Estimates, from a fitted model

Columns: ML-estimated longitudinal sound velocity [km/s]; ML-estimated formation enthalpy [eV/atom]; ML-estimated melting temperature [kelvin]; ML-estimated highest phonon frequency [cm⁻¹]; ML-estimated thermal conductivity [W/(m K)]
CaLiSb = 4.6 -1.0 1471 344 2.97
Ba0.42Ni4Sb9.5Sn2.5 [Im-3] = 4.2 -0.25 1031 221 12.7
Rh₀.₄Ir₀.₆ = 5.5 -0.01 2337 219 146
HfPd₂ = 4.2 -0.8 1975 176 19.8
Cr₀.₆₇S₁.₄Se₀.₆ = 4.2 -0.59 922 454 3.78
Zn₀.₇₄Mn₀.₁₀₈Fe₀.₀₇₂Mg₀.₀₈Al₁.₉₉O₄ = 9 -3.1 2008 806 8.1
Co1.7Fe0.3B = 7.1 -0.29 1560 597 17.5
Ta₂.₂₅Tb₀.₇₅Si = 4.7 -0.49 2243 375 9.7
Ca0.92Sb11.2Sn0.8Ni4 = 4.3 -0.27 1055 227 11.6
bromine trichloride (BrCl₃) = 2.4 -0.15 201 463 1.06
Ba₃Al₂(GeO₄)₃ = 5.6 -2.9 1804 915 2.87
Zn₂.₉₉Y₀.₀₁Sb₂ = 3.5 -0.12 902 192 1.88
Ba0.92Ni4Sb5.59Sn6.41 = 4.3 -0.32 1071 202 17.4
MnRu₀.₂₇Cu₀.₇₃Sb = 4.3 -0.18 1167 231 13.7
AlSb₀.₇₇P₀.₂₃ = 5.2 -0.35 1369 404 13.2
N0.04Si0.96C1.017B0.015 = 12 -0.32 2531 923 102
K0.98Na0.02F = 4.6 -2.9 1092 215 4.83
CdC3I14 = 1.9 0.19 403 779 0.70
Sr₂CdAsP = 4.2 -1.0 1431 260 1.32
Cu2In0.04Ge0.96S3 = 4.9 -0.39 1091 405 1.84
molybdenum monocarbide (MoC) = 9 -0.19 2913 591 130
Sr3Sb2 = 3.6 -1.1 1695 151 1.31
GdIr₄.₉₉W₀.₀₁ [P6/mmm] = 4.5 -0.28 2528 235 21.2
Fe₅SeO₃ = 5.4 -1.0 1459 537 3.03